Within ML-r²SCAN, the W-Ni-Zn compound WNi2Zn (Fm-3m, cubic) is found to have a lowest volume plasmon energy E_p of 16.3 eV. (NO2)YF4 (P2_1/c, monoclinic) was studied in ML-r2SCAN+rVV10, where its DOS effective mass m_d* of the conduction band equals 15.7 m_0. Within ML-r2SCAN+rVV10, Ba3SrRu (Cc) is found to have a shear wave velocity of 1.26 km/s. the Mn-V compound MnV2 (Fd-3m, cubic) was studied in ML-r²SCAN, where its N(E_F) equals 0.82 per eV per atom. the gadolinium nickel aluminum sulfide Gd3NiAlS7 (P6_3, hexagonal) (evaluated at temperature T = 300 K) was studied in ML-r²SCAN, where its median speed of heat-carrying phonons equals 2.37 km/s. BiAs3W3O15 (Pm) was studied in ML-r²SCAN, where its mass per unit volume equals 6.50 g/cm^3. the Pt (001)/Li2SiO3 (100) interface was studied in ML-r2SCAN+rVV10 (remark: this method failed a lab check), where its W_ad (capped at 2γ_metal) equals 0.71 J/m2. Within ML-r2SCAN with HSE06 band edges, the point defect V_O in Ca3HfMo2Se3O20 (Cmcm, orthorhombic) (growth conditions giving the lowest defect formation energy) (remark: further charges may be stable) is found to have a formation energy in the +2 charge state with the Fermi level at the valence band maximum of -2.31 eV. Pt2RhTe6 (P-31m) was studied in ML-r2SCAN+rVV10, where its average volume per atom equals 24.6 A^3/atom. CsP2BrO8 (C2/m, monoclinic) was studied in ML-r²SCAN, where its formation enthalpy with spin-orbit coupling equals -1.57 eV atom⁻¹. the lanthanum hafnium nitride La11Hf4N8 (I4cm, tetragonal) was studied in ML-r²SCAN, where its Debye temperature (Θ_D) equals 285 K. Within ML-r²SCAN, Nb5Al2Fe20Sn3 (F-43m) is found to have an imaginary dielectric function ε_2 (interband only) at 5 eV of 9.4.